Estimated by a model fitted to DFT

Task: estimate the estimated r2SCAN+rVV10 result for Rh(001) on Mo2C(110) (ζ-Fe2N structure) (remark: this method has passed no lab check, and failed one on pairs that react).
Answer: work of separation 5 J/m²

Task: estimate the estimated r2SCAN+rVV10 result for P63/mmc Os(10-11) on C2/c SnNb2O6(100) (remark: this method failed a lab check: work of separation).
Answer: work of separation 1.5 J/m²

Q: What does estimated r2SCAN+rVV10 give for cubic La(100)/cubic MgAg(110)?
A: The work of separation is 1.8 J/m².

Q: What does estimated r2SCAN+rVV10 give for face-centered cubic Pb(100)/monoclinic HfO2(10-1) (remark: this method failed a lab check: work of separation)?
A: The work of separation is 0.6 J/m².

Task: estimate the estimated r2SCAN+rVV10 result for tetragonal WSi2(101)/monoclinic Ni3Sn4(100).
Answer: work of separation 2.8 J/m²

Task: estimate the estimated r2SCAN+rVV10 result for Immm V3B4(001) on Cmc21 Ag2GeS3(100) (remark: this method failed a lab check: work of separation).
Answer: work of separation 2.3 J/m²

Task: estimate the estimated r2SCAN+rVV10 result for tetragonal CuInSe2(110)/orthorhombic BiInO3(100).
Answer: work of separation 1 J/m²

Q: What does estimated r2SCAN+rVV10 give for hexagonal InN(10-10)/trigonal SrMg2Sb2(10-11)?
A: The work of separation is 1.2 J/m².

Q: What does estimated r2SCAN+rVV10 give for fcc Cu(100)/orthorhombic Ni3B(010)?
A: The work of separation is 4.2 J/m².

Task: estimate the estimated r2SCAN+rVV10 result for Ccce AuSn4(001) on P-6m2 TaN(11-20).
Answer: work of separation 2.1 J/m²

Task: estimate the estimated r2SCAN+rVV10 result for CrB-type NiB(111)/tetragonal Mo2B(001).
Answer: work of separation 5 J/m²

Task: estimate the estimated r2SCAN+rVV10 result for Pu2C3-type Y2C3(100)/cubic Ni3Ge(100).
Answer: work of separation 3.7 J/m²

Q: What does estimated r2SCAN+rVV10 give for Fddd TiSi2(001) on Fm-3m KH(100) (remark: this method failed a lab check: work of separation)?
A: The work of separation is 0.9 J/m².

Task: estimate the estimated r2SCAN+rVV10 result for B2 NdCd(110)/orthorhombic SrCaSn(100) (remark: this method failed a lab check: work of separation).
Answer: work of separation 1.1 J/m²

Q: What does estimated r2SCAN+rVV10 give for tetragonal Mn2Au(001)/α-CaF2(111) (remark: this method failed a lab check: work of separation)?
A: The work of separation is 0.7 J/m².

Task: estimate the estimated r2SCAN+rVV10 result for face-centered cubic Pt(110)/WC-type ZrTe(10-10).
Answer: work of separation 2.3 J/m²